# Estimates from a network trained on simulations for possibly hypothetical materials

| Crystal | Space group | Method | Result |
|---|---|---|---|
| orthorhombic Si2N2O(100) grown on orthorhombic InVO4(011) | - | ML-r2SCAN+rVV10 | interfacial dipole 2.57 eV |
| CoAs5 | Cmmm | ML-r2SCAN meta-GGA | cohesion energy calculated with SO coupling 3.17 eV atom⁻¹ |